Machine-learning estimates, not calculations

Calculations on a complex of the F-on-O substitution and Nb substituting for Y at nearest-neighbour separation in cubic Y2O3 (Ia-3) with surrogate HSE06 yield a reaction energy gain for F_O(-1) + Nb_Y(0) → F_O–Nb_Y(-1) of 0.41 eV. With surrogate HSE06, we obtain for a single H interstitial directly beside B occupying one Al site in θ-Al2O3 a binding energy (positive if they attract) (Fermi level at the conduction band's bottom) of 0.33 eV.